1. Al20ScTi2 (Fd-3m), Al_Ti–Ti_Al double antisite, charge: 0: ML-DFT-r2SCAN energy to exchange two nearby atoms 1.9 eV
2. Lu2BC2 (I4/mmm), B and Lu on each other's sites, charge: 0: ML-DFT-r2SCAN energy to exchange two nearby atoms 8.7 eV
3. GaMgPd2 (Cmcm), Ga_Pd–Pd_Ga double antisite, charge: 0: ML-DFT-r2SCAN energy to exchange two nearby atoms 1.3 eV
4. GeSiP2 (P21), P and Ge on each other's sites, charge: 0: ML-DFT-r2SCAN energy to exchange two nearby atoms 0.3 eV